Surrogate-model predictions

{"formula": "TiSi2(010) [Cmcm]/orthorhombic Mo2C(101) junction", "xc": "ML-estimated r²SCAN+rVV10", "work of separation [J/m²]": 4.7}
{"formula": "α-Ga(100)/tetragonal TiAl3(001) junction", "xc": "ML-estimated r²SCAN+rVV10", "work of separation [J/m²]": 2.9}
{"formula": "orthorhombic ScGe(010)/rhombohedral BaGeF6(01-12) junction", "xc": "ML-estimated r²SCAN+rVV10", "remark": "this method failed a lab check: work of separation", "work of separation [J/m²]": 1}
{"formula": "orthorhombic Nb3B4(001)/antiperovskite Na3OCl(100) junction", "xc": "ML-estimated r²SCAN+rVV10", "remark": "this method failed a lab check: work of separation", "work of separation [J/m²]": 2.1}
{"formula": "tetragonal TiGa3(112)/cubic In2O3(100) junction", "xc": "ML-estimated r²SCAN+rVV10", "remark": "this method failed a lab check: work of separation", "work of separation [J/m²]": 2}
{"formula": "tetragonal Nb4O5(201)/tetragonal Bi2O2Te(101) junction", "xc": "ML-estimated r²SCAN+rVV10", "remark": "this method failed a lab check: work of separation", "work of separation [J/m²]": 1.2}
{"formula": "P63/mmc Mg(10-10) on Cmcm TaB(010)", "xc": "ML-estimated r²SCAN+rVV10", "work of separation [J/m²]": 3.2}
{"formula": "tetragonal CuAu(001)/orthorhombic Cs2Se3(010) junction", "xc": "ML-estimated r²SCAN+rVV10", "remark": "this method failed a lab check: work of separation", "work of separation [J/m²]": 1.2}
{"formula": "trigonal Cs2PtC2(10-10)/hexagonal ZnO(11-20) junction", "xc": "ML-estimated r²SCAN+rVV10", "work of separation [J/m²]": 0.6}
{"formula": "CsCl-type HoHg(100)/β-W(111) junction", "xc": "ML-estimated r²SCAN+rVV10", "work of separation [J/m²]": 4}
{"formula": "tetragonal Ni2B(101)/orthorhombic NbB(010) junction", "xc": "ML-estimated r²SCAN+rVV10", "work of separation [J/m²]": 5.3}
{"formula": "Pm-3m YPt3(111) on Fm-3m Cu(111)", "xc": "ML-estimated r²SCAN+rVV10", "work of separation [J/m²]": 3.2}
{"formula": "L12 NbIr3(111)/cubic Co2MnSi(110) junction", "xc": "ML-estimated r²SCAN+rVV10", "work of separation [J/m²]": 4.8}
{"formula": "bcc Nb(100)/rhombohedral KErTe2(10-14) junction", "xc": "ML-estimated r²SCAN+rVV10", "remark": "this method failed a lab check: work of separation", "work of separation [J/m²]": 1.6}
{"formula": "cubic TbHg(110)/hexagonal CuS(0001) junction", "xc": "ML-estimated r²SCAN+rVV10", "work of separation [J/m²]": 2.8}
{"formula": "bcc Cs(110)/cubic ZrRu(110) junction", "xc": "ML-estimated r²SCAN+rVV10", "work of separation [J/m²]": 0.9}
{"formula": "cubic TaN(100)/tetragonal ZrO2(001) junction", "xc": "ML-estimated r²SCAN+rVV10", "remark": "this method failed a lab check: work of separation", "work of separation [J/m²]": 2.2}
{"formula": "Pmmn RuB2(001) on I-42d AgAlTe2(110)", "xc": "ML-estimated r²SCAN+rVV10", "remark": "this method failed a lab check: work of separation", "work of separation [J/m²]": 1.7}
{"formula": "Fm-3m Pd(100) on Pbam Bi2Al4O9(001)", "xc": "ML-estimated r²SCAN+rVV10", "remark": "this method failed a lab check: work of separation", "work of separation [J/m²]": 1}
{"formula": "trigonal SrMg2Bi2(0001)/rhombohedral FeBO3(0001) junction", "xc": "ML-estimated r²SCAN+rVV10", "work of separation [J/m²]": 1.5}
{"formula": "Fm-3m Rb2Se(110) on R-3m Ba3V2O8(01-12)", "xc": "ML-estimated r²SCAN+rVV10", "work of separation [J/m²]": 0.8}
{"formula": "cubic NiAl(110)/cubic ScPt3(110) junction", "xc": "ML-estimated r²SCAN+rVV10", "work of separation [J/m²]": 4.5}
{"formula": "L12 ScRh3(100)/fluorite CaF2(111) junction", "xc": "ML-estimated r²SCAN+rVV10", "remark": "this method failed a lab check: work of separation", "work of separation [J/m²]": 0.7}
{"formula": "orthorhombic BaPd(010)/L12 NbIr3(110) junction", "xc": "ML-estimated r²SCAN+rVV10", "work of separation [J/m²]": 2.4}
{"formula": "P63/mmc Hf(10-11) on Im-3m Nb(110)", "xc": "ML-estimated r²SCAN+rVV10", "work of separation [J/m²]": 3.9}
{"formula": "rhombohedral Ni3C(10-14)/CsCl-type HoHg(111) junction", "xc": "ML-estimated r²SCAN+rVV10", "work of separation [J/m²]": 3.4}
{"formula": "monoclinic Ni5Ge3(110)/hexagonal Hf(0001) junction", "xc": "ML-estimated r²SCAN+rVV10", "work of separation [J/m²]": 4.2}
{"formula": "cubic YbHg(111)/B2 TbMg(100) junction", "xc": "ML-estimated r²SCAN+rVV10", "work of separation [J/m²]": 2.1}
{"formula": "fcc Pt(100)/triclinic Nb2Se9(010) junction", "xc": "ML-estimated r²SCAN+rVV10", "remark": "this method failed a lab check: work of separation", "work of separation [J/m²]": 2.3}
{"formula": "cubic LaMg2(111)/C15 YPt2(110) junction", "xc": "ML-estimated r²SCAN+rVV10", "work of separation [J/m²]": 3.1}
{"formula": "cubic TiC(100)/cubic PbSe(100) junction", "xc": "ML-estimated r²SCAN+rVV10", "remark": "this method failed a lab check: work of separation", "work of separation [J/m²]": 0.8}
{"formula": "fcc Au(100)/L12 CuAu3(110) junction", "xc": "ML-estimated r²SCAN+rVV10", "work of separation [J/m²]": 2.6}